# Properties predicted by machine learning for possibly hypothetical materials (not calculations)

[ML-r2SCAN with HSE06 band edges] WNi4 on an AlGaN2 (000-1) substrate (remark: this method failed a lab check): electron Schottky barrier = 2.31 eV
[ML-r2SCAN meta-GGA] PaUSe5 (space group P1): m_e* = 9.0 m_e
[an ML model of a dielectric-dependent hybrid with spin–orbit coupling] β-(In0.25Ga0.75)2O3/β-Al0.5In0.5GaO3 interface (substrate: β-Al0.5Ga1.5O3(010)) (remark: this method failed a lab check): valence band offset (β-In0.5Ga1.5O3 relative to β-Al0.5In0.5GaO3) = -0.17 eV
[ML-r2SCAN meta-GGA] Zr2Si on a Ga2AsP (001) substrate: interfacial energy = 0.09 J/m^2
[ML-r2SCAN+rVV10] GdNiBr (space group No. 164): estimated energy band gap = 0.03 eV
[ML-r2SCAN meta-GGA] a-Si28.5Y5.9Ti2.6O46.6N16.4 (remark: a learned potential made the glass): formation energy = -2.52 eV/atom
[ML-r2SCAN+rVV10] Zr (0001)/SrO (110) (remark: this method failed a lab check): ideal work of separation = 2.00 J/m^2
[ML-r2SCAN+rVV10 with HSE06 band edges] Co(0001) on BaWO4(101) (scheelite structure): electron Schottky barrier = 2.47 eV
[ML-HSE06 hybrid DFT] GaAl2P3 (space group Imm2), interstitial P (remark: further charges may be stable): ε(0/-) − E_v = 1.38 eV
[an ML model of the study of adsorption in HSE06 (starting from r2SCAN+rVV10's structures)] Sr3AuIn (space group Fmmm), (131) surface: adsorption energy E_ads of CO calculated with the HSE06 hybrid functional = -0.95 eV
[ML-r2SCAN+rVV10 with HSE06 band edges] Rb2PtCl6 (110) [Fm-3m]/Ga2O3 (01-12) [R-3c] interface, coincidence cell 2: valence band offset (Rb2PtCl6 relative to Ga2O3) = -0.03 eV
[ML-HSE06 with spin–orbit coupling] SiGe (Ge content 65.625%)/GaAs interface (substrate: Si0.5Ge0.5(001)) (remark: this method failed a lab check): conduction band offset (GaAs relative to Si0.34375Ge0.65625) = 0.06 eV
[ML-r2SCAN meta-GGA] Pu2InTe (space group Pmmn): shear modulus = 25.4 GPa
[ML-r2SCAN+D3] a-GeAsTeSe (atomic ratio Ge:As:Te:Se = 10:6:73:11) (remark: a learned potential made the glass): estimated bandgap without tail states = 0.99 eV
[ML-r2SCAN meta-GGA] Pd4CuAu (space group No. 123): E_form = -0.06 eV/atom
[ML-r2SCAN+rVV10 with HSE06 band edges] Al4SnSe7 (space group No. 7), point defect Fe_{Al} (remark: further charges may be stable): ε(0/-) − E_v = 1.36 eV
[ML-r2SCAN meta-GGA] La6IrY2 (space group Pnnm): Drude plasma frequency = 1.78 eV
[ML-r2SCAN+rVV10 with HSE06 band edges] LaCuOS (101) [P4/nmm]/BiGaO3 (001) [Pcca] interface: valence band offset (LaCuOS relative to BiGaO3) = 1.79 eV
[ML-r2SCAN meta-GGA] P-doped hcp-Co at 850 K: Gibbs free energy of grain boundary segregation = -0.76 eV
[ML-r2SCAN+U] HMgFeF6 (space group P42nm): m_e* = 40 m_e
[ML-r2SCAN meta-GGA] HgGaAlGeN4(001) surface (space group No. 4): γ_surf = 1.53 J/m^2
[ML-r2SCAN+rVV10] 1L ZrS3 in contact with Nb2CS2: unrelaxed interfacial cleavage energy = 0.29 J/m^2
[ML-r2SCAN+rVV10] film of Nb (110) [Im-3m] on Ga2AsP (112) [P-4m2] [zincblende (110)] (remark: this method failed a lab check): ideal work of separation = 2.85 J/m^2
[ML-r2SCAN+rVV10] 1L WSSe (S side down) in contact with Ir (111): unrelaxed interfacial cleavage energy = 1.19 J/m^2
[ML-HSE06 hybrid DFT] ZrCdSb2 (space group No. 38): estimated energy band gap = 0.00 eV
[ML-r2SCAN on a learned potential's paths] NaC2H (space group No. 57), H vacancy (V_{H}) diffusion, path: the easiest: migration energy barrier = 0.62 eV
[ML-DFT (PBEsol)] SrYRh2(001) surface (space group No. 59): vacuum work function = 2.53 eV
[ML-r2SCAN with HSE06 band edges] HfIr3 on a GaN (000-1) substrate (remark: this method failed a lab check): electron Schottky barrier = 1.43 eV
[ML-r2SCAN meta-GGA] SrPdIn(10-10) surface (space group No. 189): vacuum work function = 2.67 eV
[ML-r2SCAN with HSE06 band edges] NbIr3 on a GaAs (110) substrate (remark: this method failed a lab check): electron Schottky barrier = 0.50 eV
[ML-r2SCAN meta-GGA] C5N6 (space group No. 193): bulk modulus K = 19.2 GPa
[ML-r2SCAN meta-GGA] LaZr7TiV7C16 (space group No. 12): shear modulus = 160 GPa